Neural-network predictions for materials that may not exist (not first-principles results):

BiSc₂AlTe₅ in #2, Sn replacing Bi (Sn_{Bi}) / ML-r2SCAN+rVV10 with HSE06 band edges (remark: further charges may be stable) / (0/−) acceptor level above the valence band 0.18 eV
SrLa₃IN₂O₁₃ in #15, N-on-La antisite (N_{La}) / ML-hybrid DFT (HSE06) (remark: further charges may be stable) / (0/−) acceptor level above the valence band 2.23 eV
chalcopyrite MgGeSb₂, Cr replacing Mg (Cr_{Mg}) / ML-hybrid DFT (HSE06) (remark: further charges may be stable) / (0/−) acceptor level above the valence band 0.65 eV
Bi₂GeS₅ in #36, vacancy on the Ge sublattice (V_{Ge}) / ML-r2SCAN with HSE06 band edges (remark: further charges may be stable) / (0/−) acceptor level above the valence band 1.17 eV
MgSnN₂ in #33, Mo replacing N (Mo_{N}) / ML-r2SCAN with HSE06 band edges (remark: further charges may be stable) / (0/−) acceptor level above the valence band 2.53 eV
Ba2PrAlSe5 in Cmc21, Pr vacancy / ML-hybrid DFT (HSE06) (remark: further charges may be stable; 4f levels left out) / (0/−) acceptor level above the valence band 0.87 eV
MnFe₃S₄ in #215, vacancy on the Fe sublattice (V_{Fe}) / ML-r2SCAN+rVV10 with HSE06 band edges (remark: further charges may be stable) / (0/−) acceptor level above the valence band 0.93 eV
CdSnP2 in I-42d, Li on Cd's site / ML-r2SCAN+rVV10 with HSE06 band edges (remark: further charges may be stable) / (0/−) acceptor level above the valence band 0.01 eV
Sr₃In₂As₄ in #15, In-on-As antisite (In_{As}) / ML-DD-RSH-CAM (remark: further charges may be stable) / (0/−) acceptor level above the valence band 0.63 eV
ordered Sr₀.₅Ca₀.₅O in #141, N replacing O (N_{O}) / ML-hybrid DFT (HSE06) (remark: further charges may be stable) / (0/−) acceptor level above the valence band 2.55 eV
Ba₂NiSi₂O₇ in #113, N replacing O (N_{O}) / ML-DD-RSH-CAM (remark: further charges may be stable) / (0/−) acceptor level above the valence band 3.86 eV
Pr₂Pd₂O₇ in #227, vacancy on the Pd sublattice (V_{Pd}) / ML-hybrid DFT (HSE06) (remark: further charges may be stable; 4f levels left out) / (0/−) acceptor level above the valence band 1.11 eV
BeSi₅C₄N₂ in #115, vacancy on the C sublattice (V_{C}) / ML-hybrid DFT (HSE06) (remark: further charges may be stable) / (0/−) acceptor level above the valence band 2.52 eV
SrAg₂SiSe₄ in #121, vacancy on the Se sublattice (V_{Se}) / ML-hybrid DFT (HSE06) (remark: further charges may be stable) / (0/−) acceptor level above the valence band 0.85 eV
ScPdSb in #216, Fe replacing Sb (Fe_{Sb}) / ML-r2SCAN with HSE06 band edges (remark: further charges may be stable) / (0/−) acceptor level above the valence band 0.05 eV
BaF₂ in #225, K replacing Ba (K_{Ba}) / ML-DD-RSH-CAM (remark: further charges may be stable) / (0/−) acceptor level above the valence band 3.71 eV